Surrogate-model predictions

{"compound": "rhombohedral LaAlO3", "space_group": "R-3c", "system": "Hf on Al's site next to Lu on La's site", "method": "ML-predicted HSE06 hybrid DFT", "pair binding energy (energy released on pairing) for Hf_Al^{+1} + Lu_La^{0} → (Hf_Al-Lu_La)^{+1} [eV]": 0.12}
{"compound": "SiC", "space_group": "P63mc", "system": "In migration by the vacancy mechanism, 4H, on C's site, paired with a vacancy of C, charge -2", "method": "ML-estimated r2SCAN meta-GGA", "migration barrier [eV]": 4.73}
{"compound": "diamond cubic Si", "space_group": "Fd-3m", "system": "F on Si's site next to interstitial Cr", "method": "surrogate HSE06 hybrid DFT", "pair binding energy (energy released on pairing) for F_Si^{-1} + Cr_i^{+1} → (F_Si-Cr_i)^{0} [eV]": 1.99}
{"compound": "wurtzite AlN", "system": "Si_i diffusion, -2 charge state", "method": "estimated HSE06 hybrid DFT", "migration barrier [eV]": 1.48}
{"compound": "monoclinic HfO2", "system": "Ti_Hf–W_Hf center", "method": "ML-HSE06 hybrid DFT", "remark": "shallow levels aren't counted", "E(-1/-2) - E_VBM [eV]": 5.08}
{"compound": "zinc-blende AlAs", "space_group": "F-43m", "system": "vacancy of As next to interstitial Ni", "method": "ML-HSE06 hybrid DFT", "pair binding energy (energy released on pairing) for Va_As^{+1} + Ni_i^{0} → (Va_As-Ni_i)^{+1} [eV]": 0.99}
{"compound": "monoclinic ZrO2", "space_group": "P21/c", "system": "Be on Zr's site next to interstitial C", "method": "estimated HSE06 hybrid DFT", "pair binding energy (energy released on pairing) for Be_Zr^{-2} + C_i^{+1} → (Be_Zr-C_i)^{-1} [eV]": 2.38}
{"compound": "bixbyite In2O3", "system": "Ag_i diffusion, +2 charge state", "method": "surrogate r2SCAN meta-GGA", "migration barrier [eV]": 1.23}
{"compound": "molybdenite (MoS2)", "space_group": "P6_3/mmc, #194", "system": "Ti_Mo–W_Mo center", "method": "ML-HSE06 hybrid DFT", "pair binding energy (energy released on pairing) for Ti_Mo^{0} + W_Mo^{0} → (Ti_Mo-W_Mo)^{0} [eV]": -0.13}
{"compound": "fluorite CeO2", "system": "La_Ce–N_O center", "method": "ML-predicted HSE06 hybrid DFT", "remark": "shallow levels aren't counted", "E(+3/+2) - E_VBM [eV]": 1.55}
{"compound": "wurtzite GaN", "space_group": "P63mc", "system": "I on N's site next to In on Ga's site", "method": "surrogate HSE06 hybrid DFT", "pair binding energy (energy released on pairing) for I_N^{0} + In_Ga^{0} → (I_N-In_Ga)^{0} [eV]": 0.14}
{"compound": "HfSiO4", "space_group": "I41/amd", "system": "Na on Hf's site next to interstitial Si", "method": "surrogate HSE06 hybrid DFT", "pair binding energy (energy released on pairing) for Na_Hf^{-3} + Si_i^{+2} → (Na_Hf-Si_i)^{-1} [eV]": 3.69}
{"compound": "rhombohedral LiTaO3", "system": "Br_i diffusion, -1 charge state", "method": "surrogate HSE06 hybrid DFT", "migration barrier [eV]": 1.1}
{"compound": "beta-Ga2O3", "space_group": "C2/m", "system": "interstitial Cu next to interstitial O", "method": "estimated HSE06 hybrid DFT", "pair binding energy (energy released on pairing) for Cu_i^{+1} + O_i^{-2} → (Cu_i-O_i)^{-1} [eV]": 1.46}
{"compound": "cubic InP", "space_group": "F-43m, #216", "system": "Li_In–Va_In center", "method": "surrogate HSE06 hybrid DFT", "pair binding energy (energy released on pairing) for E_F at the VBM [eV]": 1.41}
{"compound": "quartz (SiO2)", "space_group": "P3_221, #154", "system": "B_Si–Sr_Si center", "method": "ML-estimated HSE06 hybrid DFT", "remark": "shallow levels aren't counted", "acceptor ionization energy (0/-1) [eV]": 2.49}
{"compound": "zincblende GaAs", "system": "migration of the Cl_As–Va_As pair, +3 charge state", "method": "ML-HSE06 hybrid DFT", "migration barrier [eV]": 2.37}
{"compound": "c-BN", "system": "magnesium substitutional on boron complexed with a vanadium interstitial defect", "method": "ML-estimated HSE06 hybrid DFT", "remark": "shallow levels aren't counted", "E_CBM - E(+2/+1) [eV]": 3.76}
{"compound": "cuprite (Cu2O)", "system": "Al_Cu–Ge_Cu center", "method": "ML-HSE06 hybrid DFT", "remark": "shallow levels aren't counted", "E(+1/0) - E_VBM [eV]": 1.51}
{"compound": "α-Al2O3", "space_group": "R-3c, #167", "system": "Ca_Al–Li_i center", "method": "surrogate HSE06 hybrid DFT", "pair binding energy (energy released on pairing) for Ca_Al^{-1} + Li_i^{+1} → (Ca_Al-Li_i)^{0} [eV]": 0.6}
{"compound": "anatase (TiO2)", "system": "Al_Ti–Cu_i center", "method": "ML-HSE06 hybrid DFT", "remark": "shallow levels aren't counted", "E(+2/+1) - E_VBM [eV]": 0.73}
{"compound": "tetragonal rutile SnO2", "system": "C_O–Ni_Sn center", "method": "estimated HSE06 hybrid DFT", "remark": "shallow levels aren't counted", "E(+4/+3) - E_VBM [eV]": 1.32}
{"compound": "CuAu-I ordered InGaAs2", "space_group": "P-4m2", "system": "C on In's site next to interstitial Fe, an ordered alloy", "method": "ML-predicted HSE06 hybrid DFT", "pair binding energy (energy released on pairing) for C_In^{+1} + Fe_i^{0} → (C_In-Fe_i)^{+1} [eV]": 0.32}
{"compound": "α-quartz GeO2", "space_group": "P3_121, #152", "system": "B_Ge–C_Ge center", "method": "ML-HSE06 hybrid DFT", "pair binding energy (energy released on pairing) for Fermi level at the host's own trapped hole's level [eV]": 0.67}